# Values estimated by a neural network for real and hypothetical materials

Formula, Symmetry, Theory, Result
Y8P2CSe4N, R-3m, ML-r2SCAN meta-GGA, plasma frequency 3.46 eV
Zr4HfN5, R-3m, "ML-r2SCAN, from the Fermi surface", mean plasma frequency 7.97 eV
CoMnSnC, P-6m2, ML-r2SCAN meta-GGA, plasma frequency 3.22 eV
CaLa5In4, P4/mmm, ML-r2SCAN meta-GGA, plasma frequency 2.31 eV
Hf2NbCrB8, P1, ML-r2SCAN meta-GGA, plasma frequency 2.94 eV
TiMn2Ir3, Cmmm, ML-r2SCAN meta-GGA, plasma frequency 3.40 eV
SrIr2NiSi, P4/nmm, ML-r2SCAN meta-GGA, plasma frequency 2.88 eV
Ta2VB6, P6/mmm, ML-r2SCAN meta-GGA, plasma frequency 6.57 eV